Surrogate-model predictions

monoclinic hafnium dioxide, vacancy–Na defect pair (VHf–NaHf); ML-predicted DFT-HSE06; binding energy for Na_Hf^{3-} + V_Hf^{2-} -> (Na_Hf–V_Hf)^{5-} (> 0 is attractive): 0.06 eV
theta-aluminium oxide, vacancy–Be defect pair (VAl–BeAl); estimated DFT-HSE06; binding energy for Be_Al^{-} + V_Al^{2-} -> (Be_Al–V_Al)^{3-} (> 0 is attractive): -0.6 eV
m-zirconium oxide, Cr–Sc defect pair (Cr_i–Sc_Zr); estimated DFT-HSE06 (remark: shallow levels aren't counted); ε(−/0) − Ev: 4.19 eV
wurtzite gallium(III) nitride, C–P defect pair (C_i–P_Ga); estimated DFT-HSE06; binding energy for P_Ga^{2+} + C_i^{+} -> (P_Ga–C_i)^{3+} (> 0 is attractive): -0.64 eV
β-gallia [C2/m], Ti–Mo defect pair (TiGa–MoGa); ML-DFT-HSE06; binding energy for Mo_Ga^{2+} + Ti_Ga^{+} -> (Mo_Ga–Ti_Ga)^{3+} (> 0 is attractive): -0.69 eV
MoS2 [P63/mmc], Br migration by the interstitial mechanism, bulk 2H, charge +3; ML-predicted DFT-r2SCAN; migration barrier: 1.54 eV
silicon dioxide (SiO2) [P3221], diffusion of interstitial Al, α-quartz, charge state -1; ML-estimated DFT-HSE06; migration barrier: 1.43 eV
4H-silicon carbide, Ge–Ca defect pair (GeC–CaC); surrogate DFT-HSE06; binding energy for Ca_C^{+} + Ge_C^{0} -> (Ca_C–Ge_C)^{+} (> 0 is attractive): 0.61 eV
HZO (HfZrO4) [Pc], Ta–Si defect pair (TaHf–SiO), an ordered alloy; ML-DFT-HSE06; binding energy for Si_O^{6+} + Ta_Hf^{+} -> (Si_O–Ta_Hf)^{7+} (> 0 is attractive): -0.33 eV
Si [Fd-3m], Hf migration by the interstitial mechanism, diamond-cubic, charge +2; estimated DFT-r2SCAN; migration barrier: 2.02 eV